Machine-learning estimates, not calculations

With ML-HSE06, we obtain for substitutional hafnium on the indium site paired with substitutional lanthanum on the zinc site in ZnGaInO₄ [P2/m, no. 10] (ordered mixed crystal) an E_bind for Hf_In¹⁺ + La_Zn¹⁺ -> (Hf_In–La_Zn)²⁺ (> 0 is attractive) of -0.08 eV.
Calculations on interstitial C next to interstitial Li in 4H-SiC [P63mc] with estimated HSE06 yield an E_bind for Cᵢ¹⁻ + Liᵢ¹⁺ -> (Cᵢ–Liᵢ)⁰ (> 0 is attractive) of 1.93 eV.
Calculations on substitutional boron on the indium site paired with substitutional tungsten on the indium site in InP with surrogate HSE06 yield an E_bind for B_In⁰ + W_In¹⁺ -> (B_In–W_In)¹⁺ (> 0 is attractive) of 0.07 eV.
Calculations on substitutional bromine on the oxygen site paired with substitutional selenium on the oxygen site in bixbyite In₂O₃ with ML-estimated HSE06 yield an E_bind for Fermi level at the host's own trapped hole's level (> 0 is attractive) of -1.85 eV.
With ML-predicted HSE06, we obtain for a gallium monovacancy paired with a potassium interstitial defect in GaAs an E_bind for V_Ga²⁻ + Kᵢ¹⁺ -> (V_Ga–Kᵢ)¹⁻ (> 0 is attractive) of 1.09 eV.
With ML-predicted HSE06, we obtain for substitutional silver on the zinc site paired with a zinc monovacancy in ZnO an E_bind for Ag_Zn⁰ + V_Zn¹⁻ -> (Ag_Zn–V_Zn)¹⁻ (> 0 is attractive) of 0.68 eV.
With surrogate HSE06, we obtain for substitutional lithium on the hafnium site paired with substitutional tellurium on the oxygen site in o-HfO₂ [Pca2₁, no. 29] an E_bind for Li_Hf³⁻ + Te_O⁰ -> (Li_Hf–Te_O)³⁻ (> 0 is attractive) of 1.29 eV.
With ML-HSE06, we obtain for a substitutional tin dopant paired with a chromium interstitial defect in cubic diamond (C) an E_bind for neutral pair from neutral constituents (> 0 is attractive) of 1.32 eV.
Calculations on substitutional silver on the aluminum site paired with substitutional silicon on the aluminum site in α-Al₂O₃ with surrogate HSE06 yield an E_bind for Ag_Al¹⁺ + Si_Al¹⁺ -> (Ag_Al–Si_Al)²⁺ (> 0 is attractive) of -0.02 eV.
Calculations on substitutional carbon on the gallium site paired with substitutional germanium on the gallium site in GaP with surrogate HSE06 yield an E_bind for Fermi energy at mid-gap (> 0 is attractive) of -0.27 eV.
Calculations on Cd on Zr's site next to interstitial H in monoclinic ZrO2 [P21/c] with ML-estimated HSE06 yield an E_bind for Cd_Zr¹⁺ + Hᵢ¹⁺ -> (Cd_Zr–Hᵢ)²⁺ (> 0 is attractive) of 0.21 eV.
With ML-predicted HSE06, we obtain for a substitutional silver dopant paired with a nitrogen interstitial defect in Si an E_bind for Ag_Si⁰ + Nᵢ¹⁺ -> (Ag_Si–Nᵢ)¹⁺ (> 0 is attractive) of 1.16 eV.
Calculations on substitutional magnesium on the aluminum site paired with a manganese interstitial defect in AlN with surrogate HSE06 yield an E_bind for Mg_Al⁰ + Mnᵢ³⁺ -> (Mg_Al–Mnᵢ)³⁺ (> 0 is attractive) of 1.78 eV.
With ML-estimated HSE06, we obtain for substitutional carbon on the silicon site paired with substitutional nickel on the silicon site in sinoite (Si₂N₂O) an E_bind for C_Si²⁻ + Ni_Si²⁻ -> (C_Si–Ni_Si)⁴⁻ (> 0 is attractive) of -1.02 eV.
With ML-estimated HSE06, we obtain for substitutional sodium on the cadmium site paired with substitutional sulfur on the tellurium site in CdTe an E_bind for Na_Cd¹⁻ + S_Te⁰ -> (Na_Cd–S_Te)¹⁻ (> 0 is attractive) of 0.39 eV.
With ML-predicted HSE06, we obtain for Sb on Si's site next to interstitial Li in beta-Si3N4 [P63/m] an E_bind for Sb_Si¹⁺ + Liᵢ¹⁺ -> (Sb_Si–Liᵢ)²⁺ (> 0 is attractive) of -0.54 eV.